formula; symmetry; case; functional; remark; result
Co3Pt; P2/c, monoclinic; -; ML-r2SCAN meta-GGA; -; elastic shear modulus 93 GPa
TlAl3As4; Pmn2_1, orthorhombic; Hf(Al) center, in the growth environment that most promotes this defect; ML-r2SCAN+rVV10 with HSE06 band edges; further charges may be stable; defect formation energy at mid-gap 1.68 eV
Mg5Bi3O; I4/mcm; -; ML-r2SCAN+rVV10; -; bulk elastic modulus 47.6 GPa
Sc5Sn(131) surface; Cmmm, orthorhombic; -; ML-r2SCAN meta-GGA; -; vacuum work function 3.68 eV
Cu2GaAlS4; I-42m, tetragonal; Rh(Ga) center; ML-r2SCAN with HSE06 band edges; further charges may be stable; charge-state transition level (0/−) referenced to the VBM 1.19 eV
SnSb2O4; P2; -; ML-HSE06 hybrid DFT; -; estimated bandgap 1.68 eV
KHg2AlSe4; I-42m; (001) surface, from the bulk band edges; ML-HSE06 hybrid DFT; -; valence band maximum below the vacuum level 5.80 eV
InAs(001) contacted by YSn3; -; -; ML-r2SCAN with HSE06 band edges; this method failed a lab check; Ec − EF at the interface -0.70 eV